Surrogate-model predictions

[estimated HSE06 hybrid DFT] HfSiO4 (I41/amd), Al on Si's site next to Re on Hf's site (remark: shallow levels aren't counted): transition level ε(4−/3−) measured from the VBM = 6.91 eV
[ML-predicted HSE06 hybrid DFT] gallium arsenide, Sc_Ga–Fe_i pair (remark: shallow levels aren't counted): transition level ε(0/+) measured from the VBM = 0.75 eV
[ML-predicted HSE06 hybrid DFT] ferroelectric orthorhombic hafnium oxide, As_O–F_O pair (remark: shallow levels aren't counted): transition level ε(2+/4+) measured from the VBM = 1.92 eV
[ML-predicted HSE06 hybrid DFT] low quartz (silica), Na_Si–F_i pair (remark: shallow levels aren't counted): transition level ε(−/0) measured from the VBM = 2.37 eV
[ML-HSE06 hybrid DFT] monoclinic zirconia (P21/c), Li_Zr–Li_Zr pair (remark: shallow levels aren't counted): transition level ε(4−/2−) measured from the VBM = 2.09 eV
[ML-predicted HSE06 hybrid DFT] theta-alumina, Al_O–V_O pair (remark: shallow levels aren't counted): transition level ε(−/0) measured from the VBM = 4.47 eV
[estimated HSE06 hybrid DFT] diamond cubic Si (Fd-3m), Ag on Si's site next to Ag on Si's site (remark: shallow levels aren't counted): transition level ε(−/0) measured from the VBM = 0.68 eV
[ML-HSE06 hybrid DFT] 4H-silicon carbide, Ag_C–Sc_Si pair (remark: shallow levels aren't counted): transition level ε(3−/2−) measured from the VBM = 2.86 eV
[estimated HSE06 hybrid DFT] gallium nitride, Ge_Ga–C_i pair (remark: shallow levels aren't counted): transition level ε(0/+) measured from the VBM = 2.32 eV
[ML-predicted HSE06 hybrid DFT] cubic diamond (carbon), I_C–Mg_C pair (remark: shallow levels aren't counted): transition level ε(−/0) measured from the VBM = 3.71 eV
[surrogate HSE06 hybrid DFT] α-tin monoxide, Zr_Sn–Cr_i pair (remark: shallow levels aren't counted): transition level ε(+/2+) measured from the VBM = 0.47 eV
[ML-HSE06 hybrid DFT] IGZO (P2/m), Si_In–Y_Ga pair, ordered alloy (remark: shallow levels aren't counted): transition level ε(+/2+) measured from the VBM = 0.02 eV
[ML-predicted HSE06 hybrid DFT] 2H-molybdenum disulfide (P63/mmc), C_S–Na_Mo pair (remark: shallow levels aren't counted): transition level ε(3−/2−) measured from the VBM = 1.26 eV
[estimated HSE06 hybrid DFT] rhombohedral LaAlO3 (R-3c), Ag on Al's site next to Y on La's site (remark: shallow levels aren't counted): transition level ε(2−/−) measured from the VBM = 1.5 eV
[ML-HSE06 hybrid DFT] quartz-type germanium dioxide, N_O–Li_i pair (remark: shallow levels aren't counted): transition level ε(+/2+) measured from the VBM = 0.44 eV
[ML-estimated HSE06 hybrid DFT] zincblende SiGe (F-43m), V_Si–C_i pair, ordered alloy (remark: shallow levels aren't counted): transition level ε(0/+) measured from the VBM = 0.12 eV